The numbers that follow are not calculations or measurements: all are machine-learned estimates of what the specified method would give. Some random noise has been added.

This section concerns the first-neighbour pair formed by Pt occupying one Si site and Nb occupying one Si site in hafnon, HfSiO4, whose neutral binding energy (referenced to the two isolated neutral defects, positive if pairing is favoured) in ML-predicted HSE06 is about 5.6 eV.
Evaluating the binding energy (cost of moving the two defects far apart, all species neutral) for a single Cr interstitial and the Ta_i defect in adjacent positions in the θ-Al2O3 lattice with ML-predicted HSE06 gives 2.4 eV.
When a single Ni adatom directly beside an adsorbed Co atom in monolayer WSe2 (remark: all defects neutral) is treated with ML-predicted HSE06, the pairwise binding energy is 1.3 eV.
Here the binding energy (cost of moving the two defects far apart, all species neutral) for the first-neighbour pair formed by an added Hf atom on top of the layer and the Co adatom in monolayer MoTe2 is given by ML-predicted HSE06 as 0.0 eV.
As for the nearest-neighbour pair of substitutional Ni on the Ga site and interstitial Mo in GaSb (F-43m), the pairing energy (isolated neutral defects minus neutral pair, positive if bound) with ML-predicted HSE06 comes out at about 1.7 eV.
As for substitutional P on the S site next to a single H atom replacing S in monolayer MoS2, the neutral binding energy (referenced to the two isolated neutral defects, positive if pairing is favoured) with ML-predicted HSE06 comes out at about 1.3 eV.
The entry for S at a site normally held by Mo paired with the H-on-Mo substitution at nearest-neighbour distance in monolayer MoTe2 records the ML-predicted HSE06 neutral-pair binding energy (positive when the pair is more stable than its separate neutral parts) as 1.40 eV.
For a complex of the Br_As substitutional defect and a single Ag interstitial at nearest-neighbour separation in AlAs (F-43m), the association energy (energy released on pairing, with all species neutral) at the ML-predicted HSE06 level of theory is 0.3 eV.
